Estimated by a model fitted to DFT

Compound	Method	W_sep [J m⁻²]
Cmc21 Si2N2O(110)/R-3m BaNiF6(10-10) interface	surrogate r2SCAN+rVV10	1.78